Fe1 Hf1 Mn1 N3 (40-1) surface (C2/m), from the bulk band edges by ML-HSE06 hybrid DFT -> ionization potential 4.56 eV
Cl6 In1 Mn1 Sc1 (P-1) by ML-r2SCAN+rVV10 -> hole mass 1.73 m_e
Sr1 Te4 U2 (Fd-3m) by ML-r2SCAN meta-GGA -> mean electron effective mass 0.53 electron masses
1L WSSe (Se side down) contacted by Pd(110) by ML-r2SCAN+rVV10 -> unrelaxed work of separation 1.34 J/m²
C16H21ClNTi (P-1) by ML-HSE06 hybrid DFT -> predicted band gap 3.09 eV
F5 Ge1 Sb1 (Pbcm) by ML-r2SCAN+rVV10 -> bulk modulus 22.4 GPa
β-AlIn0.25Ga0.75O3/β-Al1.25In0.25Ga0.5O3 on β-In0.25Ga1.75O3(001) by an ML model of a dielectric-dependent hybrid + spin-orbit coupling (remark: this method failed a lab check) -> electron barrier from the first layer into the second 0.11 eV
Pu1 S6 U1 Y1 (R-3) by ML-r2SCAN meta-GGA -> predicted band gap 0.52 eV
1L SnSe contacted by Pd(100) by ML-r2SCAN+rVV10 -> unrelaxed work of separation 2.52 J/m²
amorphous Hf88Al9Ta3 oxide by ML-r2SCAN+rVV10 (remark: a learned potential made the glass) -> formation energy -3.68 eV/atom
Bi2 Ca2 Se5 (P-3m1), Li substitutional on Ca (Li_{Ca}) by ML-r2SCAN+rVV10 with HSE06 band edges (remark: further charges may be stable) -> transition level above valence band (0/-1) 0.01 eV
GaAs/Al0.375Ga0.625P on GaP(110) by ML-HSE06 + spin-orbit coupling (remark: this method failed a lab check) -> electron barrier from the first layer into the second 0.04 eV
amorphous 73Al2O3–16In2O3–11Ga2O3 (mol%) by ML-r2SCAN+rVV10 (remark: a learned potential made the glass) -> density 4.08 g/cm³
Ag, dilute solid solution of indium by ML-r2SCAN meta-GGA -> heat of solution from its element -0.28 eV
Cs1 Ga1 O8 Se2 (001) surface (C2/m) by ML-r2SCAN+rVV10 -> surface energy 0.36 J/m²
Cu1 Ni2 Sb6 (0001) surface (P-31m) by ML-r2SCAN+rVV10 -> work function 4.54 eV
CaPb3Se4 (Pm-3m), (100) surface by ML-r2SCAN+rVV10 -> surface energy 0.39 J/m²
Eu1 Ge3 (11-22) surface (P63/mmc) by ML-r2SCAN+rVV10 -> work function 3.86 eV
In2 Mo15 V2 (P4/mmm) by ML-DFT-LDA -> predicted band gap 0.00 eV
Na2Se(111) [Fm-3m] with a SrO(100) [Fm-3m] overlayer by ML-r2SCAN+rVV10 with HSE06 band edges -> valence offset (film less substrate) -0.51 eV
NbRu(101) [P4/mmm]/ZnTiO3(10-14) [R-3] interface by ML-r2SCAN+rVV10 with HSE06 band edges (remark: this method failed a lab check) -> electron barrier 0.87 eV
Al1 Lu1 Se3 (Cmcm) by ML-r2SCAN and r2SCAN+rVV10 -> static dielectric constant 12.8
Co1 Hg1 Si2 Sn1 (I4cm) by ML-r2SCAN meta-GGA -> formation energy 0.05 eV per atom
MgIrO3 (P21/m), (021) surface by an ML model of the study of adsorption in HSE06+D4 (starting from r2SCAN's structures) -> adsorption energy of CO by HSE06+D4 -2.52 eV